crystal & symmetry & method & shear modulus [GPa] \\
\hline
O8 W3 Zn2 & No. 198 & ML-r2SCAN & 58 \\